# Learned estimates of DFT results (not calculations)

We ran ML-r²SCAN+rVV10 on TiAl(101) on YAlO3(001) (orthorhombic perovskite structure) (remark: this method failed a lab check) and found that its work of separation is 1.88 J/m².
We ran ML-r²SCAN+rVV10 on In(101) on YPO4(100) (zircon structure) (remark: this method failed a lab check) and found that its work of separation is 0.49 J/m².
We ran ML-r²SCAN+rVV10 on a TiN(001)/NbC(110) stack (remark: this method failed a lab check) and found that its work of separation is 2.70 J/m².
When a TiAl(101)/CaF₂(110) stack is calculated with ML-r²SCAN+rVV10 (remark: this method failed a lab check), the work of separation is 0.70 J/m².
When Ag(001) on GeO2(100) (rutile structure) is calculated with ML-r²SCAN+rVV10 (remark: this method failed a lab check), the work of separation is 0.67 J/m².
We ran ML-r²SCAN+rVV10 on a Zn(0001)/Ca-terminated CaSnO₃(010) stack (remark: this method failed a lab check) and found that its work of separation is 0.77 J/m².
When a V(110)/VN(110) stack is calculated with ML-r²SCAN+rVV10 (remark: this method failed a lab check), the work of separation is 5.16 J/m².
We ran ML-r²SCAN+rVV10 on a Cr(110)/Ti-terminated PbTiO₃(100) stack (remark: this method failed a lab check) and found that its work of separation is 2.07 J/m².
We ran ML-r²SCAN+rVV10 on a Ca(111)/W-terminated W₂B(001) stack (remark: this method failed a lab check) and found that its work of separation is 2.38 J/m².
We ran ML-r²SCAN+rVV10 on a Pb(111)/Ta₂C(01−12) stack (remark: this method failed a lab check) and found that its work of separation is 2.30 J/m².
We ran ML-r²SCAN+rVV10 on a Sb(0001)/MoO₂(010) stack (remark: this method failed a lab check) and found that its work of separation is 0.33 J/m².
We ran ML-r²SCAN+rVV10 on a W(110)/N-terminated Ta₂N(11−21) stack (remark: this method failed a lab check) and found that its work of separation is 3.94 J/m².
When an Au(111)/Ca-terminated CaSnO₃(010) stack is calculated with ML-r²SCAN+rVV10 (remark: this method failed a lab check), the work of separation is 0.81 J/m².
We ran ML-r²SCAN+rVV10 on an Al(111)/MgSiN₂(100) stack (remark: this method failed a lab check) and found that its work of separation is 1.96 J/m².
We ran ML-r²SCAN+rVV10 on a Tl(0001)/RhSi(110) stack (remark: this method failed a lab check) and found that its work of separation is 1.35 J/m².
When a Ca(111)/TiAl-terminated Ti₃AlC(001) stack is calculated with ML-r²SCAN+rVV10 (remark: this method failed a lab check), the work of separation is 1.59 J/m².